Machine-learning estimates, not calculations

surrogate HSE06 run on 4H-SiC (space group P63mc), Li on Si's site next to interstitial Li (remark: shallow levels aren't counted) finished: transition level ε(−1/−2) measured down from the CBM = 1.84 eV
ML-r2SCAN run on diamond-cubic C (space group Fd-3m), arsenic diffusing interstitially, charge state +1 finished: migration barrier = 4.52 eV
estimated HSE06 run on beta-Si3N4 (space group P63/m), Al on Si's site next to Mn on Si's site finished: E_bind (Fermi energy at the conduction band edge, > 0 is attractive) = -1.2 eV
estimated HSE06 run on GaAs (gallium arsenide), copper interstitial complexed with a zirconium atom occupying a gallium lattice site (Cu_i–Zr_Ga) finished: E_bind ((Zr_Ga–Cu_i)× formed from Zr_Ga• + Cu_i′, > 0 is attractive) = 0.69 eV
surrogate HSE06 run on Si, fluorine interstitial complexed with selenium at a substitutional site (F_i–Se_Si) (remark: shallow levels aren't counted) finished: transition level ε(+1/0) measured from the VBM = 1.11 eV
surrogate HSE06 run on Cu2O (space group Pn-3m), Bi migration by the interstitial mechanism, cuprite, charge +1 finished: migration barrier = 0.77 eV
surrogate HSE06 run on wurtzite GaN (space group P63mc), Fe on Ga's site next to Y on Ga's site finished: E_bind ((Fe_Ga–Y_Ga)• formed from Fe_Ga× + Y_Ga× + h⁺, > 0 is attractive) = 0.13 eV
ML-predicted HSE06 run on HfZrO4 (hafnium zirconium oxide) (space group Pc), hafnium vacancy complexed with an aluminum atom occupying a zirconium lattice site (V_Hf–Al_Zr), compositionally ordered alloy finished: E_bind (Fermi energy at mid-gap, > 0 is attractive) = -0.07 eV
ML-predicted HSE06 run on BN (space group F-43m), C on N's site next to Si on B's site finished: E_bind (neutral pair from neutral constituents, > 0 is attractive) = 5.78 eV
surrogate HSE06 run on zinc-blende SiGe (space group F-43m), Ag on Si's site next to P on Si's site, an ordered alloy finished: E_bind (Fermi energy at the valence band edge, > 0 is attractive) = 0.16 eV
surrogate r2SCAN run on tetragonal SnO (space group P4/nmm), bromine diffusing interstitially, charge state +1 finished: migration barrier = 0.5 eV
ML-HSE06 run on InGaZnO4 (space group P2/m), S on O's site next to Si on In's site, an ordered alloy finished: E_bind (neutral pair from neutral constituents, > 0 is attractive) = 0.22 eV
ML-HSE06 run on alpha-Al2O3 (space group R-3c), copper interstitial complexed with a zirconium atom occupying an aluminum lattice site (Cu_i–Zr_Al) finished: E_bind ((Zr_Al–Cu_i)•• formed from Zr_Al• + Cu_i•, > 0 is attractive) = -0.07 eV
surrogate HSE06 run on monoclinic Ga2O3, molybdenum atom occupying a gallium lattice site complexed with a lutetium atom occupying a gallium lattice site (Mo_Ga–Lu_Ga) finished: E_bind ((Lu_Ga–Mo_Ga)• formed from Lu_Ga× + Mo_Ga•, > 0 is attractive) = 0.05 eV
estimated HSE06 run on 2H-MoS2 (space group P63/mmc), In on Mo's site next to Li on Mo's site finished: E_bind (neutral pair from neutral constituents, > 0 is attractive) = 0.89 eV
estimated HSE06 run on CuAu-I ordered InGaAs2 (space group P-4m2), antimony atom occupying an indium lattice site complexed with a sulfur atom occupying an arsenic lattice site (Sb_In–S_As), compositionally ordered alloy (remark: shallow levels aren't counted) finished: transition level ε(+3/+1) measured down from the CBM = 0.47 eV
ML-estimated HSE06 run on zircon (ZrSiO4), copper interstitial complexed with a cadmium atom occupying a zirconium lattice site (Cu_i–Cd_Zr) finished: E_bind ((Cd_Zr–Cu_i)′′′ formed from Cd_Zr′′ + Cu_i′, > 0 is attractive) = -0.13 eV
estimated HSE06 run on AlN (aluminum nitride), oxygen atom occupying a nitrogen lattice site complexed with a chlorine atom occupying a nitrogen lattice site (O_N–Cl_N) (remark: shallow levels aren't counted) finished: transition level ε(+1/−1) measured down from the CBM = 0.4 eV
estimated HSE06 run on monoclinic HfO2, lanthanum atom occupying a hafnium lattice site complexed with a fluorine atom occupying an oxygen lattice site (La_Hf–F_O) (remark: shallow levels aren't counted) finished: transition level ε(+2/+1) measured from the VBM = 0.2 eV
ML-predicted HSE06 run on monoclinic ZrO2, zirconium interstitial complexed with a titanium atom occupying a zirconium lattice site (Zr_i–Ti_Zr) finished: E_bind ((Ti_Zr–Zr_i)• formed from Ti_Zr′ + Zr_i••, > 0 is attractive) = 1.33 eV
ML-HSE06 run on HfSiO4 (space group I41/amd), carbon interstitial complexed with a carbon atom occupying a silicon lattice site (C_i–C_Si) finished: E_bind ((C_Si–C_i)• formed from C_Si× + C_i•, > 0 is attractive) = 2.62 eV
ML-predicted r2SCAN run on GaSb (space group F-43m), Au migration by the interstitial mechanism, zinc-blende, charge +1 finished: migration barrier = 0.33 eV
ML-HSE06 run on alpha-quartz SiO2 (space group P3221), sodium interstitial complexed with a lithium interstitial (Na_i–Li_i) finished: E_bind (neutral pair from neutral constituents, > 0 is attractive) = 3.48 eV
ML-predicted HSE06 run on alpha-CaF2, sodium interstitial complexed with a molybdenum atom occupying a calcium lattice site (Na_i–Mo_Ca) (remark: shallow levels aren't counted) finished: transition level ε(−2/−3) measured from the VBM = 9.38 eV